Learned estimates of DFT results for materials that may not exist (not simulated directly).

[ML-DFT (r2SCAN)] monoclinic Ti4CoOs4 [No. 8]: bulk modulus = 245 GPa
[ML-r2SCAN+rVV10] TlS bilayer (remark: this method failed a lab check): work of separation = 0.359 J/m²
[ML-DFT (r2SCAN)] La3In deposited on Si (001): interface energy = -0.83 J/m²
[ML-r2SCAN+rVV10 with HSE06 band edges] Ag (001) bonded to NaTaO3 (001): electron barrier = 0.21 eV